| Crystal | Space group | System | Method | Remark | Result |
|---|---|---|---|---|---|
| Ti3TaSb2 | Cmcm | - | ML-r2SCAN meta-GGA | - | density of states at the Fermi energy including spin-orbit interaction 0.7 per eV per atom |
| Mg4Ga5Cu2 | P2/m | - | ML-r2SCAN meta-GGA | - | spectral reflectance R(λ) at 450 nm 78 % |
| AlTa27As18S18 | Cm | - | ML-r2SCAN meta-GGA | - | density 9 g/cm3 |
| CaNiSnO(PO4)2 | Pnma | - | ML-r²SCAN+U shifted to the HSE06 gap | - | η_max of an ideal 0.5 μm thick solar cell (direct transitions only) 0 % |
| double perovskite La2MgPtO6 | - | N-for-O substitution, growth conditions most conducive to defect formation | ML-r²SCAN with HSE06 band edges | further charges may be stable | charge-state -1 formation energy (E_F at the VB maximum) 5.7 eV |
| CoNi2RhRu | P21/m | - | ML-r2SCAN meta-GGA | - | Fermi-level spin polarization -32 % |
| La3Ga7Si4 | C2/m | - | ML-r2SCAN meta-GGA | - | absorption cross section per unit volume of a small sphere in water from 700 to 1350 nm 3.3 μm²/μm³ |
| Ti5Ir6Cu | Immm | - | ML-r2SCAN meta-GGA | - | predicted band gap including spin-orbit coupling 0.0 eV |
| FeCo2PdN | P4/mmm | - | ML-r2SCAN meta-GGA | - | density 8.9 g/cm3 |
| SrCuIrSn | Cmc21 | - | ML-r2SCAN meta-GGA | - | Poisson's ratio (μ) 0.31 |
| Fr4NaBr5 | I4/m | - | ML-HSE06 hybrid DFT | - | predicted smallest valence-to-conduction band separation at the same k-point 4.8 eV |
| LiCa6Al3Ag2 | Fm-3m | - | ML-r2SCAN meta-GGA | - | energy of the lowest plasmon mode 11 eV |
| NiTa3(PO4)4 | Pm | - | ML-r²SCAN+U shifted to the HSE06 gap | - | refractive index extrapolated to infinite wavelength 2.0 |
| UCo4Al8 | I4/mmm | - | ML-r2SCAN meta-GGA | - | rms Fermi velocity ⟨v_F²⟩^(1/2) 2.6 ×10⁵ m/s |
| K2HgO2 | P-3m1 | - | ML-r²SCAN+U | - | in-plane electron effective mass m*_ab 1.2 m_0 |
| hexagonal WSe2(0001)/rhombohedral KErTe2(10-14) | - | - | ML-r²SCAN+rVV10 | - | shortest interatomic distance across the interface 3.5 angstrom |